Formula & Functional & Remark & Electron barrier height [eV] \\
\hline
trigonal nickel ditelluride (0001)/palmierite-type strontium orthovanadate (0001) & ML-r2SCAN+rVV10 with HSE06 band edges & this method failed a lab check & 3.84 \\
R-3m Y2C(10-14) on F-43m CdTe(110) & ML-r2SCAN+rVV10 with HSE06 band edges & this method failed a lab check & 0.02 \\
trigonal Zr$_5$Te$_6$(10-11)/cubic boron nitride (110) & ML-r2SCAN+rVV10 with HSE06 band edges & this method failed a lab check & 2.36 \\
monoclinic molybdenum dioxide (010)/trirutile magnesium tantalate (101) & ML-r2SCAN+rVV10 with HSE06 band edges & this method failed a lab check & 1.47 \\
L21 Co$_2$FeAl(110)/cubic carbon(110) & ML-r2SCAN+rVV10 with HSE06 band edges & this method failed a lab check & 4.27 \\
cubic Laves phase YPt$_2$(110)/rhombohedral SnSb$_2$Te$_4$(0001) & ML-r2SCAN+rVV10 with HSE06 band edges & this method failed a lab check & 0.01 \\
cubic scandium monosulfide (100)/cubic SiGe(110) & ML-r2SCAN+rVV10 with HSE06 band edges & this method failed a lab check & 1.09 \\
cubic iron(110)/cubic strontium fluoride (110), fit 2 & ML-r2SCAN+rVV10 with HSE06 band edges & this method failed a lab check & 2.78 \\
rock-salt PaAs(100)/chalcopyrite magnesium germanium arsenide (100) & ML-r2SCAN+rVV10 with HSE06 band edges & this method failed a lab check & 0.79 \\
cubic YIr$_2$(110)/rhombohedral AgScO$_2$(01-12) & ML-r2SCAN+rVV10 with HSE06 band edges & this method failed a lab check & 1.15 \\
hexagonal yttrium diboride (11-20)/tetragonal barium ditelluride (112) & ML-r2SCAN+rVV10 with HSE06 band edges & this method failed a lab check & 0.51 \\
Im-3m Nb(110) on P213 ZrOS(110) & ML-r2SCAN+rVV10 with HSE06 band edges & this method failed a lab check & 0.67 \\
NaCl-type neodymium monosulfide (100)/perovskite SrBiO$_3$(10-1) & ML-r2SCAN+rVV10 with HSE06 band edges & this method failed a lab check; 4f levels left out & -0.13 \\
tetragonal molybdenum disilicide (001)/rhombohedral KNdTe$_2$(10-14) & ML-r2SCAN+rVV10 with HSE06 band edges & this method failed a lab check; 4f levels left out & 0.72 \\
fcc gold(111)/cubic gallium antimonide (110) & ML-r2SCAN+rVV10 with HSE06 band edges & this method failed a lab check & 0.48 \\
rhombohedral bismuth(01-12)/cubic beryllium selenide (110) & ML-r2SCAN+rVV10 with HSE06 band edges & this method failed a lab check & 1.31 \\
tetragonal zirconium trialuminide (001)/tetragonal Ca$_4$As$_2$O(001) & ML-r2SCAN+rVV10 with HSE06 band edges & this method failed a lab check & 0.40 \\
fcc nickel(100)/enargite Cu$_3$AsS$_4$(010) & ML-r2SCAN+rVV10 with HSE06 band edges & this method failed a lab check & 0.42 \\
Pm-3m NbIr3(100) on Fm-3m HoN(100) & ML-r2SCAN+rVV10 with HSE06 band edges & this method failed a lab check; 4f levels left out & -0.10 \\
Im-3m W(110) on Pca21 CoAsS(010) & ML-r2SCAN+rVV10 with HSE06 band edges & this method failed a lab check & 0.66 \\
tetragonal niobium arsenide (001)/trigonal hafnium diselenide (0001) & ML-r2SCAN+rVV10 with HSE06 band edges & this method failed a lab check & 0.16 \\
Pmmn TaNi3(100) on R-3m KLaTe2(10-14) & ML-r2SCAN+rVV10 with HSE06 band edges & this method failed a lab check & 0.54 \\
tetragonal tantalum phosphide (001)/rhombohedral IGZO(11-20) & ML-r2SCAN+rVV10 with HSE06 band edges & this method failed a lab check & -0.13 \\
cubic ScPt$_3$(100)/monoclinic hexaindium heptasulfide (100) & ML-r2SCAN+rVV10 with HSE06 band edges & this method failed a lab check & 0.22 \\
cubic SrMg(100)/trigonal strontium metaantimonate (10-11) & ML-r2SCAN+rVV10 with HSE06 band edges & this method failed a lab check & 0.04 \\
cubic hafnium dodecaboride (110)/tetragonal zinc thiogallate (100) & ML-r2SCAN+rVV10 with HSE06 band edges & this method failed a lab check & 1.64 \\
hexagonal niobium diboride (0001)/perovskite neodymium scandate (100) & ML-r2SCAN+rVV10 with HSE06 band edges & this method failed a lab check; 4f levels left out & 1.77 \\
tetragonal tantalum dioxide (100)/orthorhombic indium monosulfide (100) & ML-r2SCAN+rVV10 with HSE06 band edges & this method failed a lab check & -0.03 \\
bcc niobium(110)/cubic copper(I) bromide (110) & ML-r2SCAN+rVV10 with HSE06 band edges & this method failed a lab check & 0.91 \\
hexagonal ruthenium(10-11)/monoclinic indium niobate (010) & ML-r2SCAN+rVV10 with HSE06 band edges & this method failed a lab check & 1.23 \\
cubic iridium(110)/cubic barium zirconate (100) & ML-r2SCAN+rVV10 with HSE06 band edges & this method failed a lab check & 2.01 \\
cubic LaPd$_3$(111)/orthorhombic scandium aluminate (110) & ML-r2SCAN+rVV10 with HSE06 band edges & this method failed a lab check & 2.69 \\